pyroxene-type BiGaO3(100) covered by cubic CdS(100) | ML-r²SCAN+rVV10 with HSE06 band edges | valence-band edge of the film above that of the substrate 0.5 eV
orthorhombic AgCu2PS4(010) covered by TiO2(101) [I4_1/amd] | ML-r²SCAN+rVV10 with HSE06 band edges | valence-band edge of the film above that of the substrate -2.5 eV
rhombohedral GeTe(11-20) covered by cubic CsAu(110) | ML-r²SCAN+rVV10 with HSE06 band edges | valence-band edge of the film above that of the substrate -0.5 eV
orthorhombic BiVO4(010) covered by cubic NaCl(100) | ML-r²SCAN+rVV10 with HSE06 band edges | valence-band edge of the film above that of the substrate 0.0 eV
InSe(0001) [P6_3/mmc] covered by cubic ScNiSb(100) | ML-r²SCAN+rVV10 with HSE06 band edges | valence-band edge of the film above that of the substrate 1.1 eV
cubic Li3Sb(100) covered by rhombohedral CsICl2(10-11), coincidence cell 3 | ML-r²SCAN+rVV10 with HSE06 band edges | valence-band edge of the film above that of the substrate -2.4 eV
orthorhombic Sr2PdO3(001) covered by h-YInO3(10-10) | ML-r²SCAN+rVV10 with HSE06 band edges | valence-band edge of the film above that of the substrate -1.4 eV
cubic CsF(110) covered by orthorhombic CaTiO3(100) | ML-r²SCAN+rVV10 with HSE06 band edges | valence-band edge of the film above that of the substrate 1.8 eV